ML estimates for known or invented materials:

an ML model of the study of adsorption in HSE06+D4 (starting from r2SCAN+rVV10's structures) run on Cd13MgSi2Sb13As3(110) (I-4) finished: HSE06+D4 adsorption energy of sulfur = -0.64 eV
ML-GGA-PBEsol run on Ag4In10Zn9Sr15 (I4/mmm) finished: shear modulus = 19.5 GPa
ML-HSE06 run on Ge2SeS2 (Cc) finished: estimated energy gap = 2.50 eV
ML-r²SCAN run on cobalt (Co) (Fm-3m), Bi in dilute solid solution finished: solution enthalpy referenced to the pure solute element = 2.52 eV
ML-HSE06 run on TiGeO4 (I41/amd), neutral O vacancy, O-rich regime finished: formation enthalpy = 3.13 eV
ML-r2SCAN+rVV10 run on CuPd(110) deposited on Ta2C(01−11) (remark: this method failed a lab check) finished: interfacial cleavage energy = 3.81 J/m^2
ML-r2SCAN+rVV10 run on C16H19SeP (P21) finished: ΔEf = -0.03 eV/atom
ML-r²SCAN run on amorphous Si58Y30Sc12 oxynitride with 36% N (remark: a learned potential made the glass) finished: formation energy per atom = -2.56 eV/atom
ML-r2SCAN+rVV10 run on film of PaAs2(001) [P4/nmm] on HgCdTe2(112) [P-4m2] [zincblende (110)], lattice match 2 (remark: this method failed a lab check) finished: work of separation (WoS) = 0.52 J/m^2
ML-r²SCAN run on amorphous Si90Y10 oxynitride with 9% N (remark: a learned potential made the glass) finished: formation energy per atom = -2.78 eV/atom
ML-r2SCAN+rVV10 with HSE06 band edges run on Rb3AuO(110) [Pm-3m]/ScNiBi(110) [F-43m] finished: valence band offset of Rb3AuO with respect to ScNiBi = -1.30 eV
ML-r²SCAN run on LaS contact on Ge(110) finished: interfacial energy = 0.72 J/m^2
ML-r²SCAN run on Be15O8 (R-3m) finished: ΔEf = -1.78 eV/atom
ML-r2SCAN+rVV10 run on calcium (Ca) (Immm), (112)-oriented surface finished: work function φ = 3.00 eV
ML-r²SCAN run on In2MgAg2S5 (C2221) finished: bulk modulus K = 59 GPa
ML-r2SCAN+rVV10 with HSE06 band edges run on R-3m Bi2Te2Se(0001) on Fm-3m PbSe(111) finished: valence band offset of Bi2Te2Se with respect to PbSe = -1.06 eV
ML-r²SCAN run on amorphous Si75Hf25 oxynitride with 49% N (remark: a learned potential made the glass) finished: DC dielectric constant = 9.4
ML-r²SCAN run on Ca2V4TeSe3O20 (P-1) finished: ΔEf = -1.98 eV/atom
ML-r2SCAN with HSE06's shift run on amorphous Al27Te41S32 (remark: a learned potential made the glass; this method failed a lab check) finished: estimated optical band gap (Tauc) = 0.98 eV
ML-r²SCAN run on Al5AgLa(100) (P4/mmm) finished: surface energy σ = 0.96 J/m^2
ML-HSE06 + SOC run on Al0.4375In0.5625As–In0.375Al0.3125Ga0.3125As heterointerface, pseudomorphic on InP(001) (remark: this method failed a lab check) finished: valence band offset of In0.5625Al0.4375As with respect to In0.375Al0.3125Ga0.3125As = -0.11 eV
ML-r²SCAN run on Au8Cu4La (I4/mmm) finished: estimated energy gap = 0.00 eV
ML-r²SCAN run on ZnSi3 deposited on Al2O3 (remark: a learned potential made the glass; this method failed a lab check) finished: EWF = 3.97 eV
ML-r²SCAN run on Co3Rb8O8 (C2/m) finished: me* = 27.1 m0
ML-r2SCAN+rVV10 run on Fm-3m Na2Te(111) on I4/mmm SrGa4(112) (remark: this method failed a lab check) finished: work of separation (WoS) = 0.47 J/m^2
ML-r²SCAN run on Be3Mg8SrS12 (P1) finished: electronic dielectric permittivity εel (r2SCAN meta-GGA) = 4.20
ML-r²SCAN run on TiHf2KN4(021) (Pm) finished: work function φ = 2.07 eV
ML-r²SCAN run on Rb2B2H2Se2O11 (P1) (remark: without LO-TO splitting) finished: maximum zone-center phonon frequency (no LO-TO splitting) = 3375 cm^-1
ML-r2SCAN with HSE06's shift run on non-crystalline Si0.79Mg0.21O0.72N0.72 (remark: a learned potential made the glass; this method failed a lab check) finished: estimated optical band gap (Tauc) = 5.13 eV
ML-r²SCAN run on PtRu7Ir8Ni7Ca (Pm-3) finished: room-temperature resistivity = 43.5 μΩ·cm
ML-r²SCAN run on PbSrSeIF (P1) finished: me* = 0.53 m0
ML-r²SCAN run on non-crystalline Y2O3–HfO2–Al2O3–WO3 (33.6 mol% Y2O3, 48.6 mol% HfO2, 9.3 mol% Al2O3, 8.6 mol% WO3) (remark: a learned potential made the glass) finished: DC dielectric constant = 17.9